Surrogate-model predictions

{"compound": "4H-silicon carbide", "space_group": "P6_3mc", "system": "vacancy–sodium defect pair (Va_Si–Na_i)", "method": "estimated HSE06", "binding energy (positive if they attract) (between neutral defects) [eV]": 3.68}
{"compound": "alpha-Al2O3", "space_group": "R-3c", "system": "P on Al's site next to a vacancy of Al", "method": "ML-predicted HSE06", "binding energy (positive if they attract) (P_Al(+2) + v_Al(-1) → P_Al–v_Al(+1)) [eV]": 1.9}
{"compound": "zinc-blende CdTe", "space_group": "F-43m", "system": "Sn on Cd's site next to interstitial Cl", "method": "surrogate HSE06", "binding energy (positive if they attract) (between neutral defects) [eV]": 0.64}
{"compound": "anatase TiO2", "space_group": "I41/amd", "system": "Fe on Ti's site next to Na on Ti's site", "method": "ML-predicted HSE06", "binding energy (positive if they attract) (Fe_Ti(-1) + Na_Ti(-3) → Fe_Ti–Na_Ti(-4)) [eV]": -0.27}
{"compound": "rhombohedral lanthanum aluminum oxide", "space_group": "R-3c", "system": "molybdenum–niobium defect pair (Mo_La–Nb_Al)", "method": "surrogate HSE06", "binding energy (positive if they attract) (Mo_La(+3) + Nb_Al(+2) → Mo_La–Nb_Al(+5)) [eV]": -0.45}
{"compound": "CuAu-I ordered In0.5Ga0.5As", "space_group": "P-4m2", "system": "carbon–yttrium defect pair (C_In–Y_In), chemically ordered alloy", "method": "ML-HSE06", "binding energy (positive if they attract) (C_In(+1) + Y_In(0) → C_In–Y_In(+1)) [eV]": 0.24}
{"compound": "sinoite (disilicon dinitride oxide)", "system": "beryllium–scandium defect pair (Be_Si–Sc_Si)", "method": "surrogate HSE06", "binding energy (positive if they attract) (Be_Si(0) + Sc_Si(0) → Be_Si–Sc_Si(0)) [eV]": 1.43}
{"compound": "monoclinic IGZO (InGaZnO4)", "space_group": "P2/m", "system": "hafnium–sodium defect pair (Hf_In–Na_In), chemically ordered alloy", "method": "ML-predicted HSE06", "binding energy (positive if they attract) (Hf_In(+1) + Na_In(0) → Hf_In–Na_In(+1)) [eV]": 0.29}
{"compound": "cubic zinc(II) sulfide", "system": "silver–lithium defect pair (Ag_Zn–Li_i)", "method": "ML-estimated HSE06", "binding energy (positive if they attract) (Ag_Zn(0) + Li_i(+1) → Ag_Zn–Li_i(+1)) [eV]": 0.31}
{"compound": "wurtzite beryllia", "system": "yttrium–vacancy defect pair (Y_Be–Va_O)", "method": "surrogate HSE06", "binding energy (positive if they attract) (Y_Be(+1) + v_O(+2) → Y_Be–v_O(+3)) [eV]": 0.3}
{"compound": "bixbyite indium sesquioxide", "system": "cadmium–vacancy defect pair (Cd_In–Va_O)", "method": "ML-estimated HSE06", "binding energy (positive if they attract) (between neutral defects) [eV]": 3.06}
{"compound": "cubic Y2O3", "space_group": "Ia-3", "system": "Mo on Y's site next to Sb on Y's site", "method": "ML-estimated HSE06", "binding energy (positive if they attract) (Mo_Y(0) + Sb_Y(-1) → Mo_Y–Sb_Y(-1)) [eV]": 0.8}
{"compound": "gallium(III) nitride (GaN)", "system": "tantalum–zinc defect pair (Ta_Ga–Zn_Ga)", "method": "surrogate HSE06", "binding energy (positive if they attract) (Fermi level at mid-gap) [eV]": 1.08}
{"compound": "zinc(II) selenide (ZnSe)", "system": "aluminum–arsenic defect pair (Al_Zn–As_Zn)", "method": "surrogate HSE06", "binding energy (positive if they attract) (Al_Zn(+1) + As_Zn(+1) → Al_Zn–As_Zn(+2)) [eV]": -0.17}
{"compound": "m-hafnium dioxide", "system": "barium–strontium defect pair (Ba_Hf–Sr_Hf)", "method": "ML-predicted HSE06", "binding energy (positive if they attract) (between neutral defects) [eV]": 1.71}
{"compound": "molybdenite (molybdenum(IV) sulfide)", "space_group": "P6_3/mmc", "system": "oxygen–fluorine defect pair (O_S–F_i)", "method": "ML-HSE06", "binding energy (positive if they attract) (Fermi level at mid-gap) [eV]": 0.34}
{"compound": "BN", "space_group": "F-43m", "system": "interstitial C next to interstitial Cl", "method": "ML-estimated HSE06", "binding energy (positive if they attract) (Fermi level at the valence band's top) [eV]": -0.52}
{"compound": "zinc(II) oxide (ZnO)", "system": "tin–cobalt defect pair (Sn_Zn–Co_i)", "method": "ML-HSE06", "binding energy (positive if they attract) (Fermi level at mid-gap) [eV]": -1.12}
{"compound": "zinc-blende GaSb", "space_group": "F-43m", "system": "Se on Sb's site next to a vacancy of Sb", "method": "ML-HSE06", "binding energy (positive if they attract) (Fermi level at mid-gap) [eV]": 0.54}
{"compound": "α-stannous oxide", "space_group": "P4/nmm", "system": "lutetium–beryllium defect pair (Lu_Sn–Be_i)", "method": "ML-predicted HSE06", "binding energy (positive if they attract) (between neutral defects) [eV]": 1.39}
{"compound": "C", "space_group": "Fd-3m", "system": "P on C's site next to interstitial F", "method": "ML-HSE06", "binding energy (positive if they attract) (P_C(+1) + F_i(-1) → P_C–F_i(0)) [eV]": 0.97}
{"compound": "gallium(III) arsenide (GaAs)", "system": "germanium–sulfur defect pair (Ge_Ga–S_As)", "method": "ML-estimated HSE06", "binding energy (positive if they attract) (between neutral defects) [eV]": 0.26}
{"compound": "wurtzite AlN", "space_group": "P63mc", "system": "interstitial Be next to interstitial Cl", "method": "estimated HSE06", "binding energy (positive if they attract) (Be_i(+2) + Cl_i(-1) → Be_i–Cl_i(+1)) [eV]": 2.04}
{"compound": "rutile stannic oxide", "system": "carbon–gallium defect pair (C_O–Ga_Sn)", "method": "estimated HSE06", "binding energy (positive if they attract) (between neutral defects) [eV]": 3.69}